Machine-learning estimates, not calculations

hexagonal LaCu2(10-11) with a body-centered cubic Nb(110) overlayer; ML-r²SCAN+rVV10; interfacial work of separation 2.7 J m⁻²